Source of all values: a machine-learned model estimating the named method's output, not calculations or measurements. Some random noise has been added.

The ML-predicted r2SCAN+rVV10 result for the film-substrate work of separation (including relaxation, with the impurity remaining on the surface where it is more stable) of Ga (010) on AlF3 (10-10) (rhombohedral trifluoride type) with carbon at a dose of 5.8e14 cm^-2 between them (remark: this method failed a lab check: a work of adhesion's change between two substrates) is about 0.15 J m⁻².
Within ML-predicted r2SCAN+rVV10, the relaxed film-substrate work of separation for Co (0001) on MoSi2 (001) (molybdenum disilicide type) with 13.0 atoms of carbon per square nanometre where the two meet (remark: this method has passed no lab check, and failed one on pairs that react) comes to 2.1 J m⁻².
With the ML-predicted r2SCAN+rVV10 functional, the relaxed separation work for NbO (110) (niobium monoxide type) covered first with an amount of sulfur equivalent to 1/2 ML and then with Cr (110) (remark: this method has passed no lab check, and failed one on pairs that react) works out to 1.73 J m⁻².
Method: ML-predicted r2SCAN+rVV10; property: work of separation (relaxed separated slabs minus the joined interface, per unit area, with the impurity on its preferred side); structure: Ag (111) on Hf-terminated HfB2 (0001) (aluminium diboride type) with 3.4 nitrogen atoms per square nanometre between them (remark: this method has passed no lab check, and failed one on pairs that react); value: about 2.50 J m⁻².
